Estimated by a model fitted to DFT

crystal & space group & case & method & remark & result \\
\hline
h-boron nitride & - & iron on the boron site complexed with silicon on the boron site & surrogate DFT-HSE06 & shallow levels aren't counted & E(0/−1) - E$_{VBM}$ 4.21 eV \\
bixbyite In2O3 & Ia-3 & Sn on In's site next to interstitial Cr & ML-estimated DFT-HSE06 & shallow levels aren't counted & E(+3/+2) - E$_{VBM}$ 1.8 eV \\
zinc-blende GaP & F-43m & F on P's site next to a vacancy of P & ML-predicted DFT-HSE06 & shallow levels aren't counted & E(0/−1) - E$_{VBM}$ 1.39 eV \\
polar orthorhombic hafnium oxide & Pca2$_1$ & lanthanum on the hafnium site complexed with silicon on the oxygen site & surrogate DFT-HSE06 & shallow levels aren't counted & E(−2/−3) - E$_{VBM}$ 3.75 eV \\
HfZrO4 & Pc & K on Hf's site next to Na on Hf's site, an ordered alloy & ML-predicted DFT-HSE06 & shallow levels aren't counted & E(−4/−6) - E$_{VBM}$ 2.49 eV \\
cubic diamond (carbon) & - & substitutional phosphorus atom complexed with chromium in an interstitial position & ML-DFT-HSE06 & shallow levels aren't counted & E(0/−1) - E$_{VBM}$ 4.46 eV \\
disilicon dinitride oxide & Cmc2$_1$ & hydrogen in an interstitial position complexed with vanadium in an interstitial position & estimated DFT-HSE06 & shallow levels aren't counted & E(+1/0) - E$_{VBM}$ 3.43 eV \\
2H-tungsten diselenide & - & strontium on the tungsten site complexed with chlorine in an interstitial position & estimated DFT-HSE06 & shallow levels aren't counted & E(−1/−2) - E$_{VBM}$ 1.11 eV \\
cubic indium phosphide & F-43m & antimony on the indium site complexed with strontium on the indium site & ML-estimated DFT-HSE06 & shallow levels aren't counted & E(+1/0) - E$_{VBM}$ 1.12 eV \\
4H-silicon carbide & - & arsenic on the carbon site complexed with the carbon self-interstitial & ML-predicted DFT-HSE06 & shallow levels aren't counted & E(+1/0) - E$_{VBM}$ 2.04 eV \\
anatase titanium dioxide & I4$_1$/amd & bromine on the oxygen site complexed with hafnium on the titanium site & ML-predicted DFT-HSE06 & shallow levels aren't counted & E(+3/+1) - E$_{VBM}$ 1.03 eV \\
cubic zinc telluride & - & carbon on the tellurium site complexed with chromium in an interstitial position & ML-estimated DFT-HSE06 & shallow levels aren't counted & E(0/−1) - E$_{VBM}$ 1 eV \\
wurtzite aluminum nitride & - & molybdenum on the aluminum site complexed with scandium on the aluminum site & ML-estimated DFT-HSE06 & shallow levels aren't counted & E(+3/+2) - E$_{VBM}$ 0.94 eV \\
wurtzite gallium nitride & - & gallium on the nitrogen site complexed with a gallium vacancy & ML-predicted DFT-HSE06 & shallow levels aren't counted & E(+4/+3) - E$_{VBM}$ 0.2 eV \\
α-alumina & R-3c & phosphorus on the oxygen site complexed with strontium on the aluminum site & ML-estimated DFT-HSE06 & shallow levels aren't counted & E(+2/0) - E$_{VBM}$ 2.79 eV \\
zinc-blende ZnS & - & carbon on the sulfur site complexed with fluorine on the sulfur site & estimated DFT-HSE06 & shallow levels aren't counted & E(0/−1) - E$_{VBM}$ 1.19 eV \\